This document contains no calculations or measurements, only machine-learned estimates of what each named method would give. Some random noise has been added.

In this work, the binding energy (positive if they attract) (between neutral defects) for interstitial B next to interstitial Pd in wurtzite BeO (P63mc) at the ML-HSE06 level is 1.64 eV.
Within ML-HSE06, the E_bind for neutral defects (energy cost of separating the pair) for Br on C's site next to interstitial O in 4H-SiC (P63mc) comes to 2.7 eV.
Q: What is the ML-r2SCAN interfacial segregation energy for the Cr interstitial at the boundary between Si(001) and a film of PtGe2 (CaCl2 type) (remark: an idealized interface)? A: -1.4 eV.
With the ML-HSE06 functional, the binding energy of the complex for neutral pair from neutral constituents (energy cost of separating the pair) for interstitial nitrogen paired with a vacancy on the gallium sublattice in InGaZnO₄ (indium gallium zinc oxide) (P2/m, atomically ordered alloy) works out to 4.2 eV.
We consider Fe at an interstitial site at the Ta0.8B0.2O2.3/Si3Ge(001) interface (remark: an idealized interface; a learned potential made the glass), for which the ML-r2SCAN interfacial segregation energy is 0.49 eV.
For the pairing energy (positive = bound) for neutral defects for a sodium–strontium defect pair (Na_i–Sr_Si) in diamond cubic silicon (Fd-3m), the ML-HSE06 value is about 2.17 eV.
Result for Pt2Ge (Fe2P type) on Si(111) with the O interstitial at the interface (remark: an idealized interface), ML-r2SCAN level, interface segregation energy: -0.4 eV.
According to ML-HSE06, the complex binding energy (neutral pair from neutral constituents, energy released on pairing) for H on F's site next to interstitial Mn in CaF2 (Fm-3m) equals 4.80 eV.
The ML-r2SCAN data give the interfacial work of separation (both surfaces relaxed, impurity retained by the one that binds it more strongly) for an overlayer of CuZn(110) on WSi2(001) with 4.9 atoms of Cr per square nanometre at the buried interface (remark: not checked against measurements) as about 2.23 J/m².
This section concerns the Zn(0001)-on-Ti-terminated Ti2AlC(0001) interface carrying 1/3 ML of P (remark: this method has passed no lab check, and failed one on pairs that react), whose impurity-modified work of separation in ML-r2SCAN+rVV10 is about 1.7 J/m².
For the interfacial dopant segregation energy for an interface between ZrGe2 (C49) and SiGe(001) containing a substitutional S atom (remark: an idealized interface), the ML-r2SCAN value is -1.43 eV.
